Compound; Space group; System; Functional; Remark; Result
Li11ZrAs5; Cm; -; ML-r²SCAN; -; ΔE_f -0.86 eV per atom
Au2In2Sn; P63/mmc; -; ML-r²SCAN; -; bulk modulus K 78 GPa
BaTe (100) [Fm-3m] on top of ZnGeP2 (110) [I-42d]; -; -; ML-r2SCAN+rVV10; this method failed a lab check; ideal work of separation 0.42 J/m2
BaRaSb2O7; P-1; -; ML-r2SCAN and HSE06; -; optical permittivity ε_opt 3.40
hexagonal Sn3ScN3; P6_3/m; (21-31) surface; ML-r²SCAN; -; surface energy per unit area 0.46 J/m2
YNi2Al; Pmma; (112) surface; ML-r²SCAN; -; surface energy per unit area 1.57 J/m2
MgRh6In5; C2/m; neutral Mg vacancy, Mg-rich; ML-r²SCAN; -; formation enthalpy 2.44 eV
monoclinic WO2(HPO4)·H2O; P2_1/m; -; ML-r2SCAN+rVV10; -; effective mass of electrons 2.60 m₀
Ba2CuInS4; P212121; -; ML-r²SCAN; -; electronic dielectric permittivity ε_el (r2SCAN meta-GGA) 5.84
1L-MoSe2 contacted by Mo (111); -; -; ML-r2SCAN+rVV10 with HSE06 band edges; this method failed a lab check; n-SBH 0.74 eV
orthorhombic CsTl2Au4ClO15; Pmn2_1; (120) surface; ML-r²SCAN; -; ionisation energy 6.44 eV
Ru alloyed with Nb (T = 750 K); -; -; ML-r²SCAN; -; Gibbs free energy of grain boundary segregation -0.32 eV